Approximate values from a learned model for materials that may not exist

Calculations on La$_{2}$AlAgO [P4/mmm] with ML-r²SCAN yield a shear sound velocity of 2.24 km/s. Calculations on Cu$_{6}$ZnSi [P$\bar{6}$m2] with ML-r²SCAN yield a shear sound velocity of 2.50 km/s. With ML-r²SCAN, we obtain for Ca3La2Sn30Rh30 [Immm] a shear sound velocity of 2.50 km/s. With ML-r²SCAN+rVV10, we obtain for TiC$_{4}$H$_{6}$O$_{4}$ [C2/m] a shear sound velocity of 2.57 km/s. Calculations on Ho$_{4}$PdMg$_{12}$ [Im$\bar{3}$m] with ML-r²SCAN yield a shear sound velocity of 2.32 km/s. Calculations on TbP5 [P21/m] with ML-r²SCAN yield a shear sound velocity of 3.24 km/s. Calculations on Ca$_{2}$BiTaO$_{6}$ [P2$_{1}$/c] with ML-r²SCAN yield a shear sound velocity of 3.10 km/s. With ML-r²SCAN+U, we obtain for MgFeO(BO$_{3}$) [Pmc2$_{1}$] a shear sound velocity of 4.46 km/s. Calculations on Ca2Ir4MgGe3 [P-4m2] with ML-r²SCAN yield a shear sound velocity of 2.20 km/s. With ML-r²SCAN, we obtain for Ra$_{2}$HoAsO$_{6}$ [Fm$\bar{3}$m] a shear sound velocity of 3.20 km/s. With ML-r²SCAN, we obtain for Ra$_{2}$Co$_{2}$Ni$_{4}$B$_{6}$Pd [P2$_{1}$] a shear sound velocity of 2.63 km/s. With ML-r²SCAN+rVV10, we obtain for HgAlSiSb$_{3}$ [Pm] a shear sound velocity of 2.10 km/s.